These notes report only estimates from a machine-learned model of what the named methods would give, not calculations or measurements. Some random noise has been added.

For germanium containing the H_i defect attached to a vacancy whose nearest neighbours include three Bi, we find the ML-predicted HSE06 sequential binding energy (energy with which the preformed neutral cluster holds one further neutral interstitial) to be 1.8 eV.
As for Re(0001) deposited over 2.8e14 atoms/cm² of S on X1 oxyorthosilicate-type La2SiO5(-101) (remark: this method failed a lab check: a work of adhesion's change between two substrates), the impurity-modified work of separation with ML-predicted r2SCAN+rVV10 comes out at about 1.0 J/m2.
ML-predicted HSE06 puts the defect-defect binding energy for interstitial Li in the first coordination shell of the Br-on-O substitution in quartz-type GeO2 (remark: all defects neutral) at -0.44 eV.
Based on ML-predicted HSE06, the pair binding energy (energy of the isolated neutral defects minus that of the neutral pair) for an added Cu atom on top of the layer adjacent to Li at a site normally held by W in monolayer WS2 is estimated at 2.5 eV.
As for B substituting for Si at the junction of Cu and Si(111) (remark: an idealized interface), the energy of segregation (dopant at the optimal interface site minus dopant in the semiconductor) with ML-predicted r2SCAN comes out at about -0.4 eV.
The entry for the Y-on-Ge substitution directly beside La occupying one Si site in SiGe records the ML-predicted HSE06 pair binding energy (energy of the isolated neutral defects minus that of the neutral pair) as 2.5 eV.
Method: ML-predicted r2SCAN; property: best-site segregation energy; structure: the Co_i defect located at the Ge(001)/amorphous Tm0.9Zn0.1O1.45 boundary (remark: an idealized interface; a learned potential made the glass); value: -3.4 eV.
Within ML-predicted HSE06, the binding energy (separated minus paired, all defects neutral) for an interstitial N atom and the Cl-on-O substitution side by side in Cu2O comes to about 2.87 eV.
The ML-predicted r2SCAN data give the relaxed film-substrate work of separation for Ag(111) bonded to baddeleyite-type HfO2(111) with a sheet density of 1.0e15 Cl atoms per cm² in between (remark: not checked against measurements) as 0.5 J/m².
The ML-predicted HSE06 result for the defect binding energy (pair and separate parts all uncharged, positive means bound) of the nearest-neighbour pair of Au at a site normally held by Zn and the C-on-Se substitution in ZnSe is about 0.9 eV.
Checked the ML-predicted HSE06 neutral complex binding energy for Br substituting for S next to the O_S substitutional defect in monolayer MoS2 and got about 0.7 eV.
Note that the ML-predicted r2SCAN impurity-modified work of separation for the Ag(111)/W2C(111) (ζ-Fe2N structure) boundary decorated with Cl at a coverage of 0.92 ML (remark: not checked against measurements) is about 0.8 J/m².
The value we adopt for the ML-predicted HSE06 binding energy (cost of moving the two defects far apart, all species neutral) of one Ni atom in an interstitial position next to Cr at a site normally held by Si in SiGe, ordered as zinc blende (the real alloy is random) is about 1.4 eV.
In this work, the defect binding energy (pair and separate parts all uncharged, positive means bound) for the C_i defect and the vanadium-on-Si substitution on neighbouring sites in SiGe at the ML-predicted HSE06 level is about 2.67 eV.
Modelling an extra Na atom between lattice sites added to the Mg2V complex in silicon with ML-predicted HSE06, one finds that the incremental binding energy (separate cluster and interstitial minus the combined complex, all neutral) is 2.40 eV.
With exchange and correlation described by ML-predicted r2SCAN, the work of separation (relaxed, with the impurity staying on whichever surface gives the lower energy) for the Au(111)/rutile-type RuO2(110) interface with 2.6 atoms/nm² of S (remark: not checked against measurements) is about 0.59 J/m².
Property: interface segregation energy (referenced to the dopant inside the semiconductor, negative if the best interface site attracts it); system: As on a host lattice site where LaSi2 meets Ge(001) (remark: an idealized interface); ML-predicted r2SCAN value: -1.4 eV.
